Within ML-r²SCAN, Al7B6C12 (F-43m) is found to have a predicted band gap of 0.00 eV.
Hf$_5$Ta$_3$N$_{12}$ (R$\bar{3}$, no. 148) was studied in ML-r²SCAN, where its predicted band gap equals 0.00 eV.